These calculated values have been blurred a little, so none is exact

[approximate r2SCAN] rhombohedral LaAlO3, interstitially diffusing Ge in charge state +4: activation energy for migration (along [1 2 -1]) = 1.67 eV
[approximate HSE06] α-Al2O3, Ti on Al's site next to Y on Al's site: complex binding energy with E_F at the valence band's top = -0.07 eV
[approximate HSE06] monoclinic HfO2, C_O-Nb_Hf pair (remark: C_O–Nb_Hf(+5) may not be converged): binding energy (positive if they attract) (C_O(+4) + Nb_Hf(+1) → C_O–Nb_Hf(+5)) = -0.99 eV
[approximate HSE06] wurtzite AlN, Ca on the Al sublattice with Zr on the Al sublattice as its nearest neighbour: (+1/0) level measured from the valence band maximum = 0.36 eV
[approximate HSE06] HfZrO4 (Pc), complex of an Al atom occupying a Zr site and Ti substituting for Hf, an ordered alloy (remark: the host may rearrange around Al_Zr–Ti_Hf(+2); the host may rearrange around Al_Zr(+1)): binding energy (positive if they attract) (Al_Zr(+1) + Ti_Hf(+1) → Al_Zr–Ti_Hf(+2)) = -0.01 eV
[approximate HSE06] anatase TiO2, complex of an Al_Ti substitution and Nb replacing a Ti atom (remark: the host may rearrange around Al_Ti–Nb_Ti(+2); the host may rearrange around Al_Ti(+1)): equilibrium binding energy at the host's own trapped hole's level = -0.31 eV
[approximate HSE06] α-quartz SiO2, complex of carbon on the silicon site and a copper atom at an interstitial site (remark: C_Si–Cu_i can rearrange into a lower defect): distance of the +1/0 level below the conduction band = 3.04 eV
[approximate HSE06] GaP (F-43m), Al on Ga moving with a neighbouring V_Ga, q = -3, zinc-blende: diffusion barrier (in all three dimensions) = 2.03 eV
[approximate HSE06] SiC, interstitially diffusing Co in the 0 charge state, 3C, unpaired electrons: 1: rate-limiting migration barrier (in all three dimensions) = 2.67 eV
[approximate HSE06] zinc-blende GaSb, substitutional Te on the Sb site adjacent to a vacancy left by a missing Ga atom: E(0/-1) − E_VBM = 0.7 eV
[approximate HSE06] cuprite Cu2O, Mg occupying one Cu site paired with one Mg atom in place of a host Cu atom at nearest-neighbour distance (remark: the host may rearrange around Mg_Cu–Mg_Cu(0)): complex binding energy, Mg_Cu(0) + Mg_Cu(0) → Mg_Cu–Mg_Cu(0) = 1.83 eV
[approximate HSE06] cubic BN, single H interstitial as a nearest neighbour of the B monovacancy: binding energy of the -1 complex = 6.05 eV
[approximate HSE06] CaF2 (Fm-3m), Y at a Ca site beside substitutional La on the Ca sublattice (remark: the host may rearrange around La_Ca–Y_Ca(0); the host may rearrange around La_Ca–Y_Ca(-1)): energy of the 0/-1 transition above the valence band top = 8.1 eV
[approximate r2SCAN] Y3Al5O12, interstitial K atom [+1], garnet (remark: 1 of the search's elastic bands or relaxations gave no result, which could hide a lower path): migration barrier (in all three dimensions) = 1.58 eV
[approximate r2SCAN] CoSi2 (Fm-3m), niobium migration by the vacancy mechanism, fluorite-type, on Co's site, paired with a vacancy of Co: activation energy for migration (in all three dimensions) = 3.02 eV
[approximate r2SCAN] WC-type TaN, He in interstitial configuration: migration barrier (along [0 0 1]) = 1.1 eV